Predictions of a model fitted to DFT for known or invented materials:

With ML-r²SCAN, we obtain for MnFe2NiN (space group P4/mmm) an unscreened plasma frequency of 3.39 eV.
Calculations on C₆H₄Cl₃CsN₂O₃ (space group P2₁/m) with ML-r2SCAN+rVV10 yield a hole effective mass of 7.6 mₑ.
With ML-RPBE, we obtain for a (001)-oriented GaSiNi₈B₂ surface (space group P2₁/m) a ΔE_CO* (RPBE) of -1.43 eV.
Calculations on CaYZrGe₂ (space group R3̄) with ML-r²SCAN yield a compression modulus of 68 GPa.
With ML-r²SCAN, we obtain for Mg/Si site exchange in distrontium magnesium disilicate (Sr₂MgSi₂O₇) (space group P4̄2₁m) (charge: 0) a close anti-site pair energy of 2.84 eV.
With ML-DD-RSH-CAM, we obtain for zirconium at the mercury position (ZrHg) in Hg₂P₂O₇·2H₂O (space group P1̄) (remark: further charges may be stable) a transition level ε(0/-1) measured from the VBM of 5.12 eV.
Calculations on rhenium(VII) fluoride (ReF₇) (space group P1̄) with ML-r2SCAN+rVV10 yield an average electron effective mass of 19.9 mₑ.
Calculations on the WSi₂ (001)/Rb₂PtC₂ (101̄0) interface with ML-r2SCAN+rVV10 with HSE06 band edges (remark: this method failed a lab check) yield an n-type Schottky barrier height of 1.41 eV.